# Neural-network predictions for real and hypothetical materials (not calculations)

Mo(100) (Im-3m) contact on YNiSb(110) (F-43m)
functional: ML-r2SCAN+rVV10 with HSE06 band edges
remark: this method failed a lab check
p-type Schottky barrier height: 0.21 eV

Ag(100) (Fm-3m) contact on Sm2O2Se(01-11) (P-3m1)
functional: ML-r2SCAN+rVV10 with HSE06 band edges
remark: this method failed a lab check; 4f levels left out
p-type Schottky barrier height: 1.78 eV

RhSi(110) (P213) contact on MoSe2(0001) (P63/mmc)
functional: ML-r2SCAN+rVV10 with HSE06 band edges
remark: this method failed a lab check
p-type Schottky barrier height: 0.77 eV

NbN(100) (Fm-3m) contact on NdGaO3(001) (Pnma)
functional: ML-r2SCAN+rVV10 with HSE06 band edges
remark: this method failed a lab check; 4f levels left out
p-type Schottky barrier height: 4.07 eV

I41md NbAs(101) on R-3c Al2O3(0001)
functional: ML-r2SCAN+rVV10 with HSE06 band edges
remark: this method failed a lab check
p-type Schottky barrier height: 3.63 eV

Cu3Sn(021) (Pmmn) contact on TbN(100) (Fm-3m)
functional: ML-r2SCAN+rVV10 with HSE06 band edges
remark: this method failed a lab check; 4f levels left out
p-type Schottky barrier height: 0.92 eV

TiN(100) (Fm-3m) contact on Lu2O3(110) (Ia-3), coincidence cell 3
functional: ML-r2SCAN+rVV10 with HSE06 band edges
remark: this method failed a lab check
p-type Schottky barrier height: 4.11 eV

Nb3Au(110) (Pm-3n) contact on GaF3(01-12) (R-3c)
functional: ML-r2SCAN+rVV10 with HSE06 band edges
remark: this method failed a lab check
p-type Schottky barrier height: 6.67 eV

W2C(010) (Pbcn) contact on RuTe2(100) (Pa-3)
functional: ML-r2SCAN+rVV10 with HSE06 band edges
remark: this method failed a lab check
p-type Schottky barrier height: 1.11 eV

Pt(100) (Fm-3m) contact on BaF2(111) (Fm-3m)
functional: ML-r2SCAN+rVV10 with HSE06 band edges
remark: this method failed a lab check
p-type Schottky barrier height: 4.59 eV

NiAl(110) (Pm-3m) contact on Ga2S3(010) (Cc)
functional: ML-r2SCAN+rVV10 with HSE06 band edges
remark: this method failed a lab check
p-type Schottky barrier height: 1.69 eV

Fm-3m HfN(100) on Cmc21 Sr2Nb2O7(010)
functional: ML-r2SCAN+rVV10 with HSE06 band edges
remark: this method failed a lab check
p-type Schottky barrier height: 4.08 eV

PdCu3(100) (Pm-3m) contact on ZrO2(001) (P42/nmc)
functional: ML-r2SCAN+rVV10 with HSE06 band edges
remark: this method failed a lab check
p-type Schottky barrier height: 4.44 eV

C2/m CuAl(001) on F-43m GaAs(110)
functional: ML-r2SCAN+rVV10 with HSE06 band edges
remark: this method failed a lab check
p-type Schottky barrier height: 0.57 eV

Ti3AlC(100) (Pm-3m) contact on ZnGa2Te4(100) (I-4)
functional: ML-r2SCAN+rVV10 with HSE06 band edges
remark: this method failed a lab check
p-type Schottky barrier height: 0.63 eV

Cr(100) (Im-3m) contact on Bi2Se3(0001) (R-3m)
functional: ML-r2SCAN+rVV10 with HSE06 band edges
remark: this method failed a lab check
p-type Schottky barrier height: 0.81 eV

TmTl(110) (Pm-3m) contact on BaSi2O5(100) (Pnma), coincidence cell 2
functional: ML-r2SCAN+rVV10 with HSE06 band edges
remark: this method failed a lab check; 4f levels left out
p-type Schottky barrier height: 5.98 eV

CuAu(110) (P4/mmm) contact on Zn2SnO4(001) (Imma) [spinel (100)]
functional: ML-r2SCAN+rVV10 with HSE06 band edges
remark: this method failed a lab check
p-type Schottky barrier height: 2.45 eV

WB2(0001) (P63/mmc) contact on ZrO2(110) (P21/c)
functional: ML-r2SCAN+rVV10 with HSE06 band edges
remark: this method failed a lab check
p-type Schottky barrier height: 4.03 eV

P63/mmc Os(10-11) on P3221 SiO2(10-10)
functional: ML-r2SCAN+rVV10 with HSE06 band edges
remark: this method failed a lab check
p-type Schottky barrier height: 3.92 eV

Pd3Sn(100) (Pm-3m) contact on HgCdTe2(100) (P-4m2) [zincblende (110)]
functional: ML-r2SCAN+rVV10 with HSE06 band edges
remark: this method failed a lab check
p-type Schottky barrier height: 0.67 eV

P63/mmc Ru(0001) on P-43m Cu3TaS4(110)
functional: ML-r2SCAN+rVV10 with HSE06 band edges
remark: this method failed a lab check
p-type Schottky barrier height: 1.60 eV

WN(10-12) (P-6m2) contact on Cu2CdSiS4(010) (Pmn21)
functional: ML-r2SCAN+rVV10 with HSE06 band edges
remark: this method failed a lab check
p-type Schottky barrier height: 1.22 eV

RuO2(110) (P42/mnm) contact on BaB2Se6(001) (Cmce)
functional: ML-r2SCAN+rVV10 with HSE06 band edges
remark: this method failed a lab check
p-type Schottky barrier height: 0.69 eV

Al(100) (Fm-3m) contact on SnO2(110) (P42/mnm)
functional: ML-r2SCAN+rVV10 with HSE06 band edges
remark: this method failed a lab check
p-type Schottky barrier height: 3.34 eV

Zr(10-10) (P63/mmc) contact on Cu2HgGeS4(001) (I-42m)
functional: ML-r2SCAN+rVV10 with HSE06 band edges
remark: this method failed a lab check
p-type Schottky barrier height: 0.48 eV

Fm-3m LaBi(100) on Pnma Sb2Se3(100)
functional: ML-r2SCAN+rVV10 with HSE06 band edges
remark: this method failed a lab check
p-type Schottky barrier height: 1.23 eV

P63/mmc Ru(10-11) on P-3m1 SrMg2As2(0001)
functional: ML-r2SCAN+rVV10 with HSE06 band edges
remark: this method failed a lab check
p-type Schottky barrier height: 1.40 eV

LiGa(111) (Fd-3m) contact on Ga2O3(100) (C2/m)
functional: ML-r2SCAN+rVV10 with HSE06 band edges
remark: this method failed a lab check
p-type Schottky barrier height: 4.16 eV

IrO2(100) (P42/mnm) contact on AlN(11-20) (P63mc)
functional: ML-r2SCAN+rVV10 with HSE06 band edges
remark: this method failed a lab check
p-type Schottky barrier height: 2.00 eV

V(110) (Im-3m) contact on LaSeF(10-10) (P63/mmc)
functional: ML-r2SCAN+rVV10 with HSE06 band edges
remark: this method failed a lab check
p-type Schottky barrier height: 2.30 eV

NbRu(110) (P4/mmm) contact on SrCu2O2(100) (I41/amd)
functional: ML-r2SCAN+rVV10 with HSE06 band edges
remark: this method failed a lab check
p-type Schottky barrier height: 1.94 eV